According to ML-DFT (r2SCAN), Nb<sub>2</sub>IrPt<sub>6</sub> (space group C2/m) has an imaginary part of the interband dielectric function at 0.5 eV of 92. According to ML-DFT (r2SCAN), AlMoLa<sub>2</sub> (space group Amm2) has a reflectivity at the dip wavelength of 54 %. According to ML-DFT (r2SCAN), ZrNi6Ge2O12 (space group P21) has a F<sub>vib</sub>(100 K) of 68 meV per atom. At the ML-DFT (r2SCAN) level, PrAl3S6 (space group Pm) shows a F<sub>vib</sub>(200 K) of 32 meV per atom. According to ML-DFT (r2SCAN), Ti<sub>10</sub>In<sub>6</sub>Ga<sub>6</sub>Fe<sub>10</sub>CN (space group P6<sub>3</sub>mc) has a lightness (L*) of 77. According to ML-r2SCAN+SOC, Rb<sub>2</sub>Pb(TeO<sub>4</sub>)<sub>2</sub> (space group R-3m) has a valence-band spin-splitting strength α<sub>v</sub> of 0.000 eV Å. According to ML-r2SCAN+rVV10, Rb<sub>2</sub>Sc<sub>2</sub>SiO<sub>6</sub> (space group C2) has a m*<sub>DOS</sub> (electrons) of 1.0 m₀. According to ML-r2SCAN+U shifted to the HSE06 gap, Cs4KInI4Cl8 (space group I4/mmm) has an ideal solar conversion efficiency of a 0.5 micron thick PV cell without phonon-assisted absorption of 5 %.